Predictions of a model fitted to DFT for real and hypothetical materials.

With ML-DFT (r2SCAN), we obtain for TiPdMg in #59 a unscreened plasma energy of free electrons of 3.79 eV. Calculations on Cd₇Ag₁₄Ge₁₀Se₁₄S₁₉ in #9 with ML-r2SCAN+rVV10 and r2SCAN yield an electron Frohlich coupling of 0.45. With ML-r2SCAN with HSE06 band edges, we obtain for Li replacing Hg in Ag₂HgGeS₄ in #31 (remark: further charges may be stable) a transition level below conduction band (0/-1) of 1.27 eV. Calculations on Mg₄OF₆ in #148 (temp. 300 K) with ML-DFT (r2SCAN) yield a frequency below which heat is carried (90%) of 239 cm-1.